ML estimates for materials that may not exist (not first-principles results).

* titanium aluminum silicide TiAlSi [Cmcm, no. 63]: ML-r2SCAN meta-GGA predicted band gap 0.00 eV
* La2MgAu3Ge4 [P-4m2]: ML-r2SCAN meta-GGA predicted band gap 0.00 eV